# Predictions of a model fitted to DFT for materials that may not exist (not simulated directly)

When Ba16BeCu3Sn2Au4 [P2/m] is calculated with ML-r2SCAN, the estimated energy band gap is 0.0 eV.
We ran ML-r2SCAN+U+rVV10 on rubidium cadmium chromium chloride (Rb3CdCr2Cl9) [P-3m1] and found that its estimated energy band gap is 0.0 eV.
When intermetallic CaZn4Ga8Ir4 [Cm] is calculated with ML-r2SCAN, the estimated energy band gap is 0.0 eV.
We ran ML-r2SCAN+rVV10 on NaY3In4GeBr12Cl6 [C2/c] and found that its estimated energy band gap is 3.2 eV.